| crystal | space group | case | theory | remark | result |
|---|---|---|---|---|---|
| GdInO2 | P-1 | - | ML-r2SCAN meta-GGA | - | plasma frequency 2.4 eV |
| interface between Pt (111) and Sn-terminated Ti2SnC (0001) | - | - | ML-r2SCAN+rVV10 | this method failed a lab check | separation work 3.4 J/m² |
| Ba2V4PdPtO16 | C2/c | - | ML-r2SCAN meta-GGA | without LO-TO splitting | highest Γ-point phonon frequency 960 cm⁻¹ |
| strontium selenogallate | Cccm | Sr_i migration, ion charge: 1, path: the easiest | ML-HSE06 on a learned potential's paths | - | migration barrier Em 1.2 eV |